Machine-learning estimates, not calculations

Crystal, Functional, Remark, W_sep [J/m²]
monoclinic Pt₃Si(110) on L10 MnPt(110), ML-estimated r²SCAN+rVV10, -, 3.6
I4/mmm TiAl3(112) on P-6m2 NbN(10-10), ML-estimated r²SCAN+rVV10, -, 2.64
Pa-3 PdAs2(110) on R-3 Ba2BiSbO6(11-20), ML-estimated r²SCAN+rVV10, this method failed a lab check: work of separation, 1.04
Fm-3m Pt(100) on P63/mmc Nb2AlC(10-10), ML-estimated r²SCAN+rVV10, -, 4.32
tetragonal TiAl(101) on cubic YPt₃(100), ML-estimated r²SCAN+rVV10, -, 4.9
fcc Ag(100) on orthorhombic SrRuO₃(100), ML-estimated r²SCAN+rVV10, -, 1.3
hexagonal TaB₂(0001) on antiperovskite K₃OI(100), ML-estimated r²SCAN+rVV10, this method failed a lab check: work of separation, 1.58
R-3 SbI3(01-12) on I222 Ag2BaSnS4(100), ML-estimated r²SCAN+rVV10, -, 0.53
L12 ScRh₃(111) on hexagonal LiPd(0001), ML-estimated r²SCAN+rVV10, -, 3.41
Ir(111)/Si-terminated W5Si3-structured Mo₅Si₃(110) stack, ML-estimated r²SCAN+rVV10, "this method has passed no lab check, and failed one on pairs that react", 4.28
hexagonal Co(101̄0) on tetragonal HfH₂(112), ML-estimated r²SCAN+rVV10, -, 3.44
Fd-3m ZnGa2O4(100) on F-43m GaSb(100), ML-estimated r²SCAN+rVV10, -, 1.5
Mg(0001)/Co2Si-structured Ni₂Si(100) stack, ML-estimated r²SCAN+rVV10, "this method has passed no lab check, and failed one on pairs that react", 2.48
cubic V₃Ge(111) on rhombohedral MgPSe₃(0001), ML-estimated r²SCAN+rVV10, this method failed a lab check: work of separation, 3.05
C2/m Sr2Ru3O10(100) on Fm-3m Au(111), ML-estimated r²SCAN+rVV10, -, 0.65
cubic LaPb₃(111) on fluorite-type PrH₂(111), ML-estimated r²SCAN+rVV10, -, 1.13